Values estimated by a neural network for real and hypothetical materials (not simulated directly)

Calculations on the Ge0.53125Si0.46875/Ge0.21875Si0.78125 heterojunction, (110) orientation, at the in-plane lattice constant of Ge with ML-HSE06+SOC (remark: this method failed a lab check) yield an electron barrier from the first layer into the second of -0.20 eV.
Calculations on the In0.25Ga0.75As0.75Sb0.25/Si heterojunction, (001) orientation, at the in-plane lattice constant of ZnSe with ML-HSE06+SOC (remark: this method failed a lab check) yield an electron barrier from the first layer into the second of -0.38 eV.
Calculations on AlP0.0625Sb0.9375/Ge on InAs0.8125Sb0.1875(001) with ML-HSE06+SOC (remark: this method failed a lab check) yield an electron barrier from the first layer into the second of -1.16 eV.
With ML-HSE06+SOC, we obtain for the GaSb/GaAs heterojunction, (001) orientation, at the in-plane lattice constant of In0.625Ga0.375Sb (remark: this method failed a lab check) an electron barrier from the first layer into the second of -0.68 eV.
With ML-HSE06+SOC, we obtain for Ge0.875Sn0.125/Si0.5Ge0.5 on Ge(001) (remark: this method failed a lab check) an electron barrier from the first layer into the second of -0.27 eV.
Calculations on In0.9375Al0.0625As0.875Sb0.125/AlP0.375Sb0.625 on InP(001) with ML-HSE06+SOC (remark: this method failed a lab check) yield an electron barrier from the first layer into the second of 0.84 eV.
With ML-HSE06+SOC, we obtain for the GaSb/Zn0.6875Mg0.3125S0.625Te0.375 heterojunction, (001) orientation, at the in-plane lattice constant of Ge (remark: this method failed a lab check) an electron barrier from the first layer into the second of 0.09 eV.
With ML-HSE06+SOC, we obtain for the GaSb0.5625As0.4375/InP0.75As0.25 heterojunction, (001) orientation, at the in-plane lattice constant of InP0.9375Sb0.0625 (remark: this method failed a lab check) an electron barrier from the first layer into the second of -0.26 eV.
With ML-HSE06+SOC, we obtain for the GaSb0.625As0.375/In0.125Al0.875As0.5Sb0.5 heterojunction, (001) orientation, at the in-plane lattice constant of In0.125Al0.875As (remark: this method failed a lab check) an electron barrier from the first layer into the second of -0.05 eV.
Calculations on the InP0.375As0.625/In0.5Al0.5As0.8125P0.1875 heterojunction, (001) orientation, at the in-plane lattice constant of In0.625Al0.375As with ML-HSE06+SOC (remark: this method failed a lab check) yield an electron barrier from the first layer into the second of 0.58 eV.
Calculations on the Cd0.8125Zn0.1875Se/InAs0.625P0.1875Sb0.1875 heterojunction, (001) orientation, at the in-plane lattice constant of InP with ML-HSE06+SOC (remark: this method failed a lab check) yield an electron barrier from the first layer into the second of -0.13 eV.
With ML-HSE06+SOC, we obtain for the In0.625Al0.25Ga0.125As0.3125P0.6875/GaAs heterojunction, (001) orientation, at the in-plane lattice constant of AlP (remark: this method failed a lab check) an electron barrier from the first layer into the second of 0.18 eV.
Calculations on AlAs0.8125P0.1875/AlAs0.75P0.25 on GaAs(001) with ML-HSE06+SOC (remark: this method failed a lab check) yield an electron barrier from the first layer into the second of -0.03 eV.
With ML-HSE06+SOC, we obtain for the Ga0.3125Al0.6875P/GaSb0.1875P0.8125 heterojunction, (001) orientation, at the in-plane lattice constant of GaAs (remark: this method failed a lab check) an electron barrier from the first layer into the second of 0.37 eV.
Calculations on the In0.1875Al0.375Ga0.4375N/Zn0.75Mg0.25O heterojunction, (0001) orientation, at the in-plane lattice constant of GaN with ML-HSE06+SOC (remark: this method failed a lab check) yield an electron barrier from the first layer into the second of 0.07 eV.
Calculations on the In0.375Ga0.625As0.1875P0.8125/Al0.4375Ga0.5625As0.625P0.375 heterojunction, (001) orientation, at the in-plane lattice constant of GaP0.5Sb0.5 with ML-HSE06+SOC (remark: this method failed a lab check) yield an electron barrier from the first layer into the second of 0.13 eV.
With ML-HSE06+SOC, we obtain for In0.5Ga0.5P/Al0.6875Ga0.3125As on AlAs(110) (remark: this method failed a lab check) an electron barrier from the first layer into the second of 0.14 eV.
Calculations on the AlAs/Ge0.875Si0.125 heterojunction, (001) orientation, at the in-plane lattice constant of GaAs with ML-HSE06+SOC (remark: this method failed a lab check) yield an electron barrier from the first layer into the second of 0.04 eV.
With ML-HSE06+SOC, we obtain for In0.4375Al0.5625As/In0.4375Ga0.5625As on InP(001) (remark: this method failed a lab check) an electron barrier from the first layer into the second of -0.59 eV.
Calculations on the Cd0.6875Zn0.3125S/MgS heterojunction, (001) orientation, at the in-plane lattice constant of ZnS0.1875Se0.8125 with ML-HSE06+SOC (remark: this method failed a lab check) yield an electron barrier from the first layer into the second of 1.22 eV.
With ML-HSE06+SOC, we obtain for In0.3125Ga0.6875As0.1875Sb0.8125/InAs on InAs(110) (remark: this method failed a lab check) an electron barrier from the first layer into the second of -0.65 eV.
With ML-HSE06+SOC, we obtain for Si0.375Ge0.625/Si0.46875Ge0.53125 on Si0.25Ge0.75(001) (remark: this method failed a lab check) an electron barrier from the first layer into the second of -0.10 eV.
Calculations on the Al0.3125Ga0.6875As0.4375P0.5625/GaP0.375As0.625 heterojunction, (110) orientation, at the in-plane lattice constant of GaP with ML-HSE06+SOC (remark: this method failed a lab check) yield an electron barrier from the first layer into the second of 0.13 eV.
Calculations on the Ga0.9375In0.0625As/GaSb0.8125As0.1875 heterojunction, (001) orientation, at the in-plane lattice constant of InP with ML-HSE06+SOC (remark: this method failed a lab check) yield an electron barrier from the first layer into the second of 0.54 eV.
With ML-HSE06+SOC, we obtain for InAs/InAs0.375P0.625 on GaSb(001) (remark: this method failed a lab check) an electron barrier from the first layer into the second of 0.29 eV.
With ML-HSE06+SOC, we obtain for the Al0.625In0.375Sb/GaSb0.875As0.125 heterojunction, (001) orientation, at the in-plane lattice constant of AlAs0.125Sb0.875 (remark: this method failed a lab check) an electron barrier from the first layer into the second of -0.60 eV.
Calculations on the Al0.75In0.25N/Ga0.8125In0.1875N heterojunction, (0001) orientation, at the in-plane lattice constant of AlN with ML-HSE06+SOC (remark: this method failed a lab check) yield an electron barrier from the first layer into the second of -0.54 eV.
Calculations on the Ga0.0625Al0.9375Sb/Mg0.625Cd0.375Se heterojunction, (001) orientation, at the in-plane lattice constant of InP with ML-HSE06+SOC (remark: this method failed a lab check) yield an electron barrier from the first layer into the second of -0.51 eV.
Calculations on the Zn0.875Cd0.125O/GaN heterojunction, (10−10) orientation, at the in-plane lattice constant of Al0.6875Ga0.3125N with ML-HSE06+SOC (remark: this method failed a lab check) yield an electron barrier from the first layer into the second of 0.71 eV.
With ML-HSE06+SOC, we obtain for InAs0.0625P0.9375/Al0.6875Ga0.3125Sb on InP(110) (remark: this method failed a lab check) an electron barrier from the first layer into the second of 0.50 eV.
With ML-HSE06+SOC, we obtain for the ZnTe/Cd0.5Zn0.5Te heterojunction, (001) orientation, at the in-plane lattice constant of Hg0.3125Mg0.6875Te (remark: this method failed a lab check) an electron barrier from the first layer into the second of -0.22 eV.
Calculations on the In0.625Al0.375As0.6875P0.3125/AlSb0.5As0.5 heterojunction, (001) orientation, at the in-plane lattice constant of AlAs0.75Sb0.25 with ML-HSE06+SOC (remark: this method failed a lab check) yield an electron barrier from the first layer into the second of 0.29 eV.